Estimated by a model fitted to DFT

| Formula | Functional | Remark | Work of separation [J/m²] |
|---|---|---|---|
| hexagonal thulium (101̄1) grown on monoclinic Nb₆C₅ (110) | estimated r2SCAN+rVV10 | - | 3.9 |
| β′-NbRu (111) grown on hexagonal dihafnium sulfide (0001) | estimated r2SCAN+rVV10 | - | 4.68 |
| P21/c MoO2(100) on Fm-3m VN(100) | estimated r2SCAN+rVV10 | - | 1.83 |
| orthorhombic rhodium(III) sulfide (100) grown on rhombohedral LiRhO₂ (101̄4) | estimated r2SCAN+rVV10 | - | 1.45 |
| bcc vanadium (110) grown on cubic dititanium carbide (110) | estimated r2SCAN+rVV10 | - | 4.55 |
| tetragonal calcium molybdate (001) grown on ferroelectric orthorhombic zirconia (100) | estimated r2SCAN+rVV10 | - | 2.16 |
| α-BiNbO₄ (010) grown on palmierite-type barium orthovanadate (0001) | estimated r2SCAN+rVV10 | - | 0.78 |
| I4/mcm Mo5Ge3(110) on I4/mmm SrO2(001) | estimated r2SCAN+rVV10 | this method failed a lab check: work of separation | 2.98 |
| iridium (001)/MoN-terminated δ-MoN-structured molybdenum mononitride (112̄0) interface | estimated r2SCAN+rVV10 | this method has passed no lab check, and failed one on pairs that react | 4.43 |
| bcc sodium (100) grown on cubic V₃Sn (110) | estimated r2SCAN+rVV10 | - | 1.29 |
| hexagonal palladium silicide (0001) grown on hexagonal titanium diboride (0001) | estimated r2SCAN+rVV10 | - | 4.72 |
| hexagonal Zr₅Al₃C (101̄1) grown on hexagonal zinc oxide (101̄0) | estimated r2SCAN+rVV10 | this method failed a lab check: work of separation | 2.47 |
| cubic LuMg (110) grown on CsCl-type YbPd (111) | estimated r2SCAN+rVV10 | - | 2.81 |
| Pbca ZnSb(100) on P-4m2 AlGaAs2(001) [zincblende (100)] | estimated r2SCAN+rVV10 | - | 0.79 |
| tantalum nitride (101̄1) [P6̄2m] grown on hexagonal titanium diboride (101̄2) | estimated r2SCAN+rVV10 | - | 3.37 |
| hexagonal SrAg₅ (112̄1) grown on cubic Laves phase YPt₂ (110) | estimated r2SCAN+rVV10 | - | 2.36 |